Machine-learning estimates, not calculations

crystal & theory & remark & result \\
\hline
Ga (001) grown on CuAl2 (101) & ML-predicted r2SCAN+rVV10 & - & work of interfacial separation 1.66 J/m² \\
P63/mmc Zr(0001) on I4/m Nb21S8(100) & ML-predicted r2SCAN+rVV10 & - & work of interfacial separation 3.65 J/m² \\
SrBiO3 (10-1) grown on RbTmO2 (10-14) & ML-predicted r2SCAN+rVV10 & - & work of interfacial separation 0.86 J/m² \\
Pb(111) on PtCoO2(01−12) (delafossite structure) & ML-predicted r2SCAN+rVV10 & this method has passed no lab check, and failed one on pairs that react & work of separation (WoS) 1.32 J/m² \\